Surrogate-model predictions for known or invented materials (not simulated directly)

[ML-r²SCAN] B12 Mo1 Nb4 Sc1 (P6/mmm): position of the lowest plasmon resonance = 23.0 eV
[ML-r²SCAN] Au1 Ge3 Sr2 (Fmmm): interband imaginary permittivity ε″ at 2 eV = 15.6
[ML-r²SCAN] In4FeIr (I422): bulk modulus under hydrostatic loading = 90 GPa
[ML-r²SCAN] Cu1 Mg2 Sn2 (P4/mbm): reflectance (λ = 450 nm) = 68.9 %
[ML-r2SCAN+rVV10] Zr0.6Mg0.29Sn0.11O1.71 glass (remark: a learned potential made the glass): ⟨CN_cation⟩ = 5.97
[ML-r2SCAN+rVV10 and r2SCAN] As2 Be3 Si1 Te2 (I-42d): wavenumber of the most intense infrared band = 485 1/cm
[ML-r²SCAN] Zr2Al3Cu7Ag4 (Cmcm): elastic modulus c11 = 197 GPa
[ML-r²SCAN] La1 Pd1 Sb1 (F-43m): phonon free energy at 200 K = -15.8 meV/atom
[ML-r²SCAN] La2 Mg1 O6 Pd1(010) slab (P21/c): estimated surface bandgap Eg = 0.91 eV
[ML-r²SCAN] BaFeCoP2 (I-4m2): position of the lowest plasmon resonance = 13.7 eV
[ML-r2SCAN+rVV10] Bi5 Cr4 Se6 Te7 Y6 (C2/c): phonon free energy at 298 K = -51 meV/atom
[ML-r²SCAN] Cu1 Pd3 Sb8 (R-3): interband imaginary permittivity ε″ at 1 eV = 41.3
[ML-r2SCAN with spin–orbit coupling] Ba1 Cr2 O8 Sr1 (R-3): spin-orbit-induced spin splitting in the valence band = 0.00 meV
[ML-r²SCAN] Fe4Pt15Zn (P4/mmm): SOC-corrected cohesive energy = 5.17 eV per atom
[ML-r2SCAN+rVV10] Bi1 Se6 Sn2 (C2/m): interband imaginary permittivity ε″ at 1.25 eV = 3.36
[ML-r2SCAN+rVV10] Te0.55Ta0.27Zr0.11La0.07O2.1 glass (remark: a learned potential made the glass): ⟨CN_cation⟩ = 4.96
[ML-r2SCAN shifted to the HSE06 gap] BaCa(SeO4)2 (P-3m1): long-wavelength Δn = 0.030
[ML-r²SCAN] Ba13 Ga9 In4 Pb1 (C2): compressional wave velocity = 3.02 km s⁻¹
[ML-HSE06] Ba2 Ge1 O15 V7 Zr1 (C2/m): estimated lowest direct bandgap = 1.34 eV
[ML-r2SCAN+rVV10] CuTe (001) with a RuO2 (110) overlayer: ΔΦ (film relative to the substrate) = 0.87 eV
[ML-r²SCAN] As1 Li1 O6 Ru1 (P312): Fermi-level density of states = 0.144 per eV per atom
[ML-r2SCAN+rVV10] Ba2 Ca3 Sb6 Sr4 (I422), temperature: 300 K: anharmonic linewidth/frequency (heat-capacity-weighted, %) = 1.85
[ML-HSE06 with spin–orbit coupling] In0.75Al0.25As0.9375P0.0625/In0.5Al0.5As0.25P0.75, (110) orientation, at the in-plane lattice constant of InAs0.6875P0.3125: estimated energy gap of the first layer = 0.82 eV
[ML-r2SCAN shifted to the HSE06 gap] Ag1 As2 Cs3 O7 (C2221): direct absorption edge (α = 1 μm⁻¹) = 4.81 eV